Estimated by a model fitted to DFT

Formula & Functional & Remark & Ideal work of separation (W$_{sep}$) [J m⁻²] \\
\hline
P4/mmm MnPt(101) on P42/mnm MnF2(101) & estimated r2SCAN+rVV10 & this method failed a lab check: work of separation & 1.33 \\
MAX-phase V$_2$GaC(10$\bar{1}$0)/matlockite-type BaHCl(001) stack & estimated r2SCAN+rVV10 & this method failed a lab check: work of separation & 0.37 \\
B1 HoN(100)/rhombohedral BaGeF$_6$(11$\bar{2}$0) stack & estimated r2SCAN+rVV10 & - & 0.8 \\
cubic Rb$_2$O(110)/cubic KBr(100) stack & estimated r2SCAN+rVV10 & - & 0.37 \\